Approximate values from a learned model for real and hypothetical materials (not first-principles results).

(170)-oriented ScAl2 surface (Cmcm, orthorhombic) | ML-DFT-LDA | work function φ: 4.1 eV
(100)-oriented La3CoBi surface (P4bm, tetragonal) | ML-r²SCAN+rVV10 | work function φ: 2.8 eV